Calculated results with some random noise added

## m-ZrO2, Nb_Zr substitutional defect directly beside Cl substituting for O
approximate HSE06 results
association energy for Cl_O(-1) + Nb_Zr(-1) → Cl_O–Nb_Zr(-2): 0.68 eV

## rutile SnO2, O vacancy paired with the O vacancy
approximate HSE06 results
pair binding energy (v_O(+1) + v_O(+1) → v_O–v_O(+2)): 1.99 eV

## silicon, Au on Si's site next to interstitial O
approximate HSE06 results
energy lowering upon pairing, Au_Si(0) + O_i(0) → Au_Si–O_i(0): 0.39 eV

## monoclinic HfO2, vacancy left by a missing O atom adjacent to the Nb_Hf substitutional defect
approximate HSE06 results
E(-2/-3) − E_VBM: 6.4 eV